Calculated results with some random noise added

Q: What does approximate r2SCAN give for interstitial F (F_i) diffusion in β-Ga2O3 [C2/m, monoclinic] (q = +1) (remark: The lowest form's or the saddle's largest moves, in the smaller cell and then in HSE06, add up to over 0.8 Å, so HSE06's value is less sure; At the highest saddle the closed shell isn't the lowest electronic state)?
A: The E_mig along [0 1 0] is 1.67 eV.